| crystal | symmetry | system | functional | remark | result |
|---|---|---|---|---|---|
| RuZn3/Si(111) Schottky contact | - | - | ML-r2SCAN with HSE06 band edges | this method failed a lab check | barrier height Φ_Bn 0.57 eV |
| orthorhombic Fe2Rh3Pt2 | Cmmm, no. 65 | - | ML-r²SCAN | - | plasma frequency ω_p 4.87 eV |
| monoclinic As2SeSb2 | Cc, no. 9 | - | ML-r2SCAN and r2SCAN+rVV10 | - | optical permittivity ε_opt 16.7 |
| monoclinic Ba3Ni2Ga4 | C2/m, no. 12 | - | ML-r²SCAN | - | estimated band gap 0.00 eV |
| orthorhombic Cu3AsSe2S2 (1 0 0) surface | Pmn21, no. 31 | - | ML-r²SCAN | - | surface formation energy 0.29 J m-2 |
| orthorhombic BaSn2O5 | Pbam, no. 55 | Zn on the Sn site | ML-r2SCAN with HSE06 band edges | further charges may be stable | ε(0/+) − E_v 0.88 eV |
| orthorhombic Sc5HfTaC8 (0 1 3) surface | Immm, no. 71 | - | ML-r²SCAN | - | surface formation energy 1.93 J m-2 |
| monoclinic Li5SiP3 | Cc, no. 9 | - | ML-HSEsol | - | static dielectric constant κ 14.0 |
| ZnGaON | Pca21 | neutral O vacancy, O-rich | ML-r²SCAN | - | formation energy E_f 4.69 eV |
| tetragonal Ca2C | P4/mmm, no. 123 | - | ML-r²SCAN | - | plasma frequency ω_p 3.37 eV |
| fcc nickel | - | dilute V impurity | ML-r²SCAN | - | heat of solution ΔH_sol from the pure element -0.87 eV |
| amorphous AlLaTaOx (Al:La:Ta = 39:35:26) | - | - | ML-r²SCAN | a learned potential made the glass | formation energy per atom (ΔE_f) -3.33 eV atom⁻¹ |
| trigonal Na3GdAs2 (0001) surface | P-3m1, no. 164 | - | ML-r²SCAN | - | IP 2.35 eV |
| Ag5Rh2F12 | C2/m | - | ML-r²SCAN | - | hole mass 6.6 m0 |
| rhombohedral CuInGaO4 | R3m, no. 160 | - | ML-r²SCAN | - | plasma frequency ω_p 1.52 eV |
| Si3PN3 | P63mc | - | ML-HSE | - | estimated band gap 3.55 eV |
| triclinic CuZn19SnGe19As40 | P1, no. 1 | neutral As vacancy, As-rich conditions | ML-r²SCAN | - | formation energy E_f 1.08 eV |
| monoclinic InAuSe2 (1 0 -3) surface | P2/m, no. 10 | - | ML-r2SCAN+rVV10 | - | IP 5.79 eV |
| rhombohedral Al15WO24 | R32, no. 155 | - | ML-r²SCAN | - | estimated band gap 2.27 eV |
| KBC4O8 | Cmcm | - | ML-HSE | - | estimated band gap 5.24 eV |
| orthorhombic barium monogermanide | Pnma, no. 62 | - | ML-r2SCAN+rVV10 | - | bulk modulus B_0 35.5 GPa |
| amorphous Al54Si46 oxynitride with 24% N | - | - | an ML model of a learned potential | - | mass density (ρ) 2.76 g cm⁻³ |
| orthorhombic BaWO3F2 | Cmcm, no. 63 | - | ML-r2SCAN+U | - | G-modulus 30.3 GPa |
| triclinic NdMoO4Br | P-1, no. 2 | Nb on the Mo site, in the growth limit that most favours this defect | ML-r2SCAN with HSE06 band edges | further charges may be stable | defect formation enthalpy with the Fermi energy at midgap 2.15 eV |
| Ni5ZnAl2B2 | P4/mbm | neutral Ni vacancy, Ni-rich | ML-r²SCAN | - | formation energy E_f 1.11 eV |
| C6H4N2Se | P21/c | H on N's site, in the growth that favours it most | ML-r2SCAN with HSE06 band edges | further charges may be stable | defect formation enthalpy with the Fermi energy at midgap 0.73 eV |
| RbNbSn3Au2 | P-3m1 | - | ML-r²SCAN | - | plasma frequency ω_p 3.17 eV |
| tetragonal tungsten bronze K2YNb5O15 | - | - | ML-r²SCAN | - | optical dielectric constant calculated with r2SCAN 5.46 |
| In0.125Al0.875As/In0.75Al0.25As0.1875P0.8125 on In0.125Ga0.875As(001) | - | - | ML-HSE06 with spin–orbit coupling | this method failed a lab check | conduction band offset of In0.75Al0.25As0.1875P0.8125 with respect to In0.125Al0.875As -0.14 eV |
| amorphous Ge–Si–Te (59 at.% Ge, 18 at.% Si and 23 at.% Te) | - | - | ML-r2SCAN+rVV10 | a learned potential made the glass | formation energy per atom (E_form) 0.13 eV atom⁻¹ |
| cubic Sc6Sn2Be | Fm-3m, no. 225 | - | ML-r²SCAN | - | plasma frequency ω_p 2.14 eV |
| Te14O41(O2) | P-1 | (001) surface | an ML model of the study of adsorption in HSE06 (starting from r2SCAN's structures) | - | adsorption energy E_ads of OH calculated with the HSE06 hybrid functional 1.23 eV |